Task: estimate the ML-DFT (r2SCAN) result for Cs3GeBiSeO2 in P1.
Answer: average linear thermal expansion coefficient at 300 K 26 ppm/°C

Q: What does ML-r²SCAN+rVV10 give for SiN0.064 glass (2.375 g/cc) (remark: a learned potential made the glass)?
A: The per-atom formation energy is 0.2 eV/atom.